Machine-learning estimates for possibly hypothetical materials (not first-principles results)

CaIn2Ga4SiPt3 [P4/nmm] | ML-DFT (r2SCAN) | bulk modulus K: 103 GPa
Al17Cd6FeCuPd6 [Fm-3m] | ML-DFT (r2SCAN) | bulk modulus K: 107 GPa
Cr4FeCo4O12 [Cmcm] | ML-DFT (r2SCAN) | bulk modulus K: 203 GPa
Co₂Pd₄InSn [R-3m] | ML-DFT (r2SCAN) | bulk modulus K: 155 GPa